crystal & symmetry & functional & refractive index at 589 nm \\
\hline
In$_{16}$H$_{14}$N$_{2}$O$_{4}$ & P-1, #2 & ML-r²SCAN+rVV10 shifted to the HSE06 gap & 3.33 \\
CuHgSI & Pna21 & ML-r²SCAN shifted to the HSE06 gap & 2.91 \\
Na$_{3}$Sc(AlO$_{3}$)$_{2}$ & P2$_{1}$/c, #14 & ML-r²SCAN shifted to the HSE06 gap & 1.69 \\
Rb$_{2}$KNiF$_{6}$ & I4/mmm, #139 & ML-r²SCAN+U shifted to the HSE06 gap & 1.52 \\
C$_{21}$H$_{15}$F$_{2}$NO & P2$_{1}$, #4 & ML-r²SCAN+rVV10 shifted to the HSE06 gap & 1.91 \\
Ca5MgTe6 & C2/m & ML-r²SCAN shifted to the HSE06 gap + spin-orbit coupling & 2.69 \\
BaNd$_{2}$O$_{4}$ & Cm, #8 & ML-r²SCAN shifted to the HSE06 gap & 2.02 \\
K$_{3}$Ca$_{2}$Fe$_{3}$H$_{15}$ & Pnma, #62 & ML-r²SCAN shifted to the HSE06 gap & 1.99 \\
Y$_{3}$Sc$_{9}$Re$_{4}$O$_{32}$ & Cmcm, #63 & ML-r²SCAN shifted to the HSE06 gap & 2.40 \\
C$_{14}$H$_{11}$F$_{3}$O$_{4}$ & P2$_{1}$, #4 & ML-r²SCAN+rVV10 shifted to the HSE06 gap & 1.74 \\
Tb(SO3)Cl & Pnma & ML-r²SCAN+rVV10 shifted to the HSE06 gap & 1.76 \\
Ba2Fe3Hg2Se2O4 & I-42d & ML-r²SCAN shifted to the HSE06 gap & 2.94 \\